Estimated by a model fitted to DFT

Crystal & Symmetry & Case & Functional & Result \\
\hline
4H-SiC & - & first-neighbour pair formed by the Cl-on-Si substitution and one F atom in an interstitial position & surrogate HSE06 & binding energy (attraction positive) for Cl_Si(+2) + F_i(-1) → Cl_Si–F_i(+1) 2.25 eV \\
quartz (SiO2) & P3221 & one N atom in place of a host O atom paired with P occupying one O site at nearest-neighbour distance & ML-HSE06 & neutral-state association energy 2.39 eV \\
beta-Ga2O3 & C2/m & Ga at an interstitial site and an extra Ga atom between lattice sites on neighbouring sites & ML-predicted HSE06 & binding energy with the Fermi level at the host's own trapped hole's level -2.08 eV \\
wurtzite AlN & P63mc & interstitial H next to interstitial N & ML-HSE06 & binding energy of the pair in charge state -2 0.43 eV \\
diamond cubic Si & Fd-3m & substitutional Mg on the Si sublattice next to a Zn_Si substitution & surrogate HSE06 & binding energy when E_F lies at the valence band's top 1.81 eV \\